Task: estimate the ML model of the study of adsorption in HSE06 (starting from r2SCAN's structures) result for Pd6SnIn2(11-21) surface (space group P-6).
Answer: ΔE_H* (HSE06) -0.58 eV

Q: What does an ML model of the study of adsorption in HSE06+D4 (starting from r2SCAN's structures) give for La6RuCu(10-10) surface (space group P-31c)?
A: The H adsorption energy (HSE06+D4) is -0.98 eV.

Task: estimate the ML-RPBE result for NdCo5P3(210) surface (space group Pnma).
Answer: E_ad of H using RPBE -0.72 eV

Task: estimate the ML model of the study of adsorption in HSE06+D4 (starting from r2SCAN's structures) result for Cu5Ru3(221) surface (space group Cmmm).
Answer: ΔE_ads(CH3) at the HSE06-D4 level 0.34 eV